Estimates, from a fitted model

Just to confirm, the room-temperature ML-estimated band gap energy of Bi1.31Sb0.69Te2S (space group R-3m) is 0.25 electronvolts.

Property summary for Ba0.1Ca2.9AlAs3 (Pnma): ML-estimated band-gap energy, 1.9 electron-volts.

Here, Na₂Zn₃Si₂Se₈ has an ML-estimated fundamental gap of 4.42 eV.

Here we consider CdBrF, which has an ML-estimated band gap of 4.64 eV.

Among its properties, Ba₃Hf₂Se₇ has an ML-estimated band gap E_g of 0.83 eV.

Similarly, the ML-estimated band gap of Pt₀.₀₃Fe₀.₉₇ZnMo₃Se₈ is 0.79 eV.

Right, the ML-estimated band gap of NaYb₀.₄Y₀.₆O₂ is 4.2 electron volts.

LiNb₀.₆Ta₀.₄O₃ has an ML-estimated fundamental band gap of 4.0 electron volts at room temperature.

Recall: the ML-estimated band gap of cubic Sc₂HgS₄ (Fd3̄m) is 1.56 electronvolts.

The ML-estimated band gap energy of NbErSi₂O₈ is generally given as 6.83 electronvolts.

It is known that Er₂Ti₀.₀₈Si₁.₉₂O₇ has an ML-estimated band gap of 5.0 eV.

OK so Ga₃K₃S₂₀Sn₇ has an ML-estimated band gap of 2.35 eV.